Machine-learning estimates, not calculations

At the ML-r2SCAN+rVV10 level, cubic TiIr₃(100) deposited on tetragonal TiAl(001) shows a work of separation of 7.49 J/m².

At the ML-r2SCAN+rVV10 level, cubic InP(100) deposited on c-BN(100) shows a work of separation of 2.21 J/m².